Machine-learning estimates, not calculations

Task: estimate the surrogate r²SCAN+rVV10 result for R-3m KErS2(0001) on P63/m Si3N4(0001).
Answer: work of interfacial separation 0.86 J m⁻²

Q: What does surrogate r²SCAN+rVV10 give for Cu3Au(111) on W2B(101) (CuAl2 structure) (remark: this method has passed no lab check, and failed one on pairs that react)?
A: The work of separation (WoS) is 3.76 J m⁻².

Task: estimate the surrogate r²SCAN+rVV10 result for a film of Au(111) on Ba<sub>2</sub>TiSi<sub>2</sub>O<sub>8</sub>(100) (remark: this method failed a lab check: work of separation).
Answer: work of interfacial separation 0.62 J m⁻²

Task: estimate the surrogate r²SCAN+rVV10 result for a film of NbRuSb(110) on ScPdSb(100).
Answer: work of interfacial separation 2.09 J m⁻²

Task: estimate the surrogate r²SCAN+rVV10 result for Cmcm NbB(010) on Pbca HfO2(001) (remark: this method failed a lab check: work of separation).
Answer: work of interfacial separation 2.53 J m⁻²

Task: estimate the surrogate r²SCAN+rVV10 result for P63/mmc Cd(10-11) on I-42d MgSiAs2(100) (remark: this method failed a lab check: work of separation).
Answer: work of interfacial separation 1.02 J m⁻²

Task: estimate the surrogate r²SCAN+rVV10 result for BaWO<sub>4</sub>(001) (scheelite type) covered by Ni(111) (remark: this method failed a lab check: a work of adhesion's change between two substrates).
Answer: work of separation (WoS) 0.74 J m⁻²

Q: What does surrogate r²SCAN+rVV10 give for a film of Ni<sub>2</sub>B(110) on Ag<sub>2</sub>O<sub>3</sub>(110) (remark: this method failed a lab check: work of separation)?
A: The work of interfacial separation is 4.18 J m⁻².

Task: estimate the surrogate r²SCAN+rVV10 result for a film of tetragonal YSi<sub>2</sub>(001) on CaF<sub>2</sub>(110) (remark: this method failed a lab check: work of separation).
Answer: work of interfacial separation 0.44 J m⁻²

Q: What does surrogate r²SCAN+rVV10 give for Fm-3m Mg2Sn(111) on Fm-3m Rb2TeCl6(111)?
A: The work of interfacial separation is 0.65 J m⁻².

Task: estimate the surrogate r²SCAN+rVV10 result for a film of NaBr(100) on RuSe<sub>2</sub>(100).
Answer: work of interfacial separation 0.55 J m⁻²

Q: What does surrogate r²SCAN+rVV10 give for a film of NiTe<sub>2</sub>(0001) on Ni<sub>3</sub>B(010)?
A: The work of interfacial separation is 2.78 J m⁻².

Q: What does surrogate r²SCAN+rVV10 give for a film of Ba<sub>3</sub>V<sub>2</sub>O<sub>8</sub>(01-12) on AlGaAs<sub>2</sub>(112) [zincblende (110)]?
A: The work of interfacial separation is 1.09 J m⁻².

Q: What does surrogate r²SCAN+rVV10 give for P6/mmm SrAg5(0001) on P-3m1 Ti2O(10-10)?
A: The work of interfacial separation is 2.95 J m⁻².

Task: estimate the surrogate r²SCAN+rVV10 result for a film of WB(001) on Mg<sub>2</sub>SiO<sub>4</sub>(100) (remark: this method failed a lab check: work of separation).
Answer: work of interfacial separation 0.96 J m⁻²

Task: estimate the surrogate r²SCAN+rVV10 result for a film of TiSi(001) on hexagonal Co(0001).
Answer: work of interfacial separation 3.69 J m⁻²